Rough figures, taken from calculations and perturbed at random

At the approximate hybrid DFT (HSE06) level, a Ca–Ga defect pair (CaAl–GaAl) in corundum (alumina) (remark: some electrons of Ca_Al–Ga_Al(-3) may be the host's own) shows a transition level ε(-/3-) measured from the VBM of 7.92 eV.